## amorphous Ge37Ta25Ga25Hf13 oxide
ML-r2SCAN results
remark: a learned potential made the glass
low-frequency dielectric constant: 11

## a-Ge27Zn9.5O63.5
ML-r2SCAN results
remark: a learned potential made the glass
low-frequency dielectric constant: 8